Estimates from a network trained on simulations for real and hypothetical materials (not calculations).

We ran ML-HSE06 on AlNaGeSe4 [I-4, #82] and found that its estimated band gap is 3.12 eV.
We ran ML-HSEsol on Ga3N4H3 [Cmc21] and found that its estimated band gap is 3.63 eV.
We ran ML-HSE06 on C14H18BrF2RbO3 [Cc] and found that its estimated band gap is 5.23 eV.
When ZnBa2SbAs [P2_1/m, #11] is calculated with ML-HSE06, the estimated band gap is 0.83 eV.
When ZnCaBe2S4 [Pmn2_1, #31] is calculated with ML-HSE06, the estimated band gap is 4.12 eV.
We ran ML-HSE06 on Ta3CuBa4O12 [Im-3m, #229] and found that its estimated band gap is 1.88 eV.
We ran ML-HSE06 on Fe3LaSb4 [P-3m1, #164] and found that its estimated band gap is 0.00 eV.
We ran ML-HSE06 on Rb2Pt3RuO12 [R-3m] and found that its estimated band gap is 0.00 eV.